compound & method & remark & interfacial cleavage energy [J/m^2] \\
\hline
MoN-ended MoN (11−20) with a NiAl (110) overlayer & ML-r2SCAN+rVV10 & this method failed a lab check & 3.05 \\
diamond-structured C (110) with a CuPd (110) overlayer & ML-r2SCAN+rVV10 & this method failed a lab check & 3.78 \\
Bi(0001) on Mo2C(110) (ζ-Fe2N structure) & ML-r2SCAN+rVV10 & this method failed a lab check & 1.99 \\
Sc(0001) on NaF(110) (rock salt structure) & ML-r2SCAN+rVV10 & this method failed a lab check & 1.08 \\
Pd(111) on KBr(001) (rock salt structure) & ML-r2SCAN+rVV10 & this method failed a lab check & 0.62 \\
Mg-ended KMgF3 (001) with a TiN (001) overlayer & ML-r2SCAN+rVV10 & this method failed a lab check & 0.72 \\
Li2SiO3 (100) with a Pt3Sn (111) overlayer & ML-r2SCAN+rVV10 & this method failed a lab check & 0.61 \\
B-ended W2B (001) with a Pd (001) overlayer & ML-r2SCAN+rVV10 & this method failed a lab check & 4.43 \\
Sc2O3 (110) with an In (101) overlayer & ML-r2SCAN+rVV10 & this method failed a lab check & 0.71 \\
Ir(111) on Nb2C(01−11) (anti-CdI2 structure) & ML-r2SCAN+rVV10 & this method failed a lab check & 4.82 \\
MoC (10−10) with a Sr (001) overlayer & ML-r2SCAN+rVV10 & this method failed a lab check & 2.27 \\
YAlO3 (100) with a Tl (0001) overlayer & ML-r2SCAN+rVV10 & this method failed a lab check & 0.61 \\
KCl (001) with an In (101) overlayer & ML-r2SCAN+rVV10 & this method failed a lab check & 0.25 \\
Ni2B (101) with a Sb (0001) overlayer & ML-r2SCAN+rVV10 & this method failed a lab check & 2.01 \\
Co-ended CoSi (111) with a K (110) overlayer & ML-r2SCAN+rVV10 & this method failed a lab check & 1.33 \\
VSi-ended V3Si (001) with a Cd (0001) overlayer & ML-r2SCAN+rVV10 & this method failed a lab check & 2.22 \\